The point defect H_i in TlLuTe2 (No. 166) (in the growth regime where the defect forms most readily) was studied in ML-r2SCAN+rVV10 with HSE06 band edges (remark: further charges may be stable), where its E_form (E_F at midgap) equals 1.13 eV.